Estimated by a model fitted to DFT

tetragonal TiAl(001)/tetragonal FePt(100) by ML-r2SCAN+rVV10 -> W_sep 5.54 J m⁻²
cubic TiRu(110)/orthorhombic FeAl3Si2(110) by ML-r2SCAN+rVV10 -> W_sep 3.77 J m⁻²
cubic TbZn(100)/cubic Cu3Au(100) by ML-r2SCAN+rVV10 -> W_sep 3.16 J m⁻²
monoclinic Ta2Te3(20-1)/hexagonal Co(0001) by ML-r2SCAN+rVV10 -> W_sep 1.09 J m⁻²
tetragonal Pa(110)/tetragonal CaZnF4(101) by ML-r2SCAN+rVV10 (remark: this method failed a lab check: work of separation) -> W_sep 2.68 J m⁻²
hexagonal ZrNi3(10-11)/monoclinic BiVO4(110) by ML-r2SCAN+rVV10 (remark: this method failed a lab check: work of separation) -> W_sep 3.3 J m⁻²
hexagonal NiAs(10-10)/cubic ZrRu(111) by ML-r2SCAN+rVV10 -> W_sep 3.49 J m⁻²
P42/nmc ZrO2(101) on Cmcm CaPtO3(010) by ML-r2SCAN+rVV10 -> W_sep 1.33 J m⁻²
Pnma TlF3(010) on I-42d AgGaTe2(110) by ML-r2SCAN+rVV10 -> W_sep 0.8 J m⁻²
trigonal Ti2O(10-10)/tetragonal La2Pd2O5(110) by ML-r2SCAN+rVV10 (remark: this method failed a lab check: work of separation) -> W_sep 5.33 J m⁻²
Pbcn W2C(101) on Im-3m Li(110) by ML-r2SCAN+rVV10 -> W_sep 2.67 J m⁻²
cubic HoTl(110)/hexagonal LiO(11-20) by ML-r2SCAN+rVV10 (remark: this method failed a lab check: work of separation) -> W_sep 5.19 J m⁻²
hexagonal CuS(0001)/tetragonal FePt(001) by ML-r2SCAN+rVV10 -> W_sep 4.18 J m⁻²
N-terminated Ti3AlN(001) (antiperovskite structure) covered by RuAl(110) by ML-r2SCAN+rVV10 (remark: this method has passed no lab check, and failed one on pairs that react) -> W_sep 3.78 J m⁻²
cubic BaNbO3(100)/orthorhombic LaYO3(100) by ML-r2SCAN+rVV10 (remark: this method failed a lab check: work of separation) -> W_sep 1.39 J m⁻²
hexagonal Re(0001)/orthorhombic InS(010) by ML-r2SCAN+rVV10 (remark: this method failed a lab check: work of separation) -> W_sep 2.75 J m⁻²
Ru(0001) on Zr-ended SrZrO3(010) (orthorhombic perovskite structure) by ML-r2SCAN+rVV10 (remark: this method failed a lab check: a work of adhesion's change between two substrates) -> W_sep 1.7 J m⁻²
Ni(001) on NbB(010) (CrB structure) by ML-r2SCAN+rVV10 (remark: this method has passed no lab check, and failed one on pairs that react) -> W_sep 4.74 J m⁻²
orthorhombic IrGe(101)/hexagonal Ti5Si3(10-11) by ML-r2SCAN+rVV10 -> W_sep 4.21 J m⁻²
tetragonal CdAs2(100)/orthorhombic Si2N2O(110) by ML-r2SCAN+rVV10 -> W_sep 1.05 J m⁻²
cubic Cu(100)/monoclinic MgV2O6(10-1) by ML-r2SCAN+rVV10 (remark: this method failed a lab check: work of separation) -> W_sep 1.07 J m⁻²
cubic Rb2PtCl6(100)/tetragonal Ba2ZrO4(001) by ML-r2SCAN+rVV10 -> W_sep 0.24 J m⁻²
cubic YPt2(111)/hexagonal Pd2Si(0001) by ML-r2SCAN+rVV10 -> W_sep 3.38 J m⁻²
cubic TbMg(100)/hexagonal GaN(11-20) by ML-r2SCAN+rVV10 (remark: this method failed a lab check: work of separation) -> W_sep 3.38 J m⁻²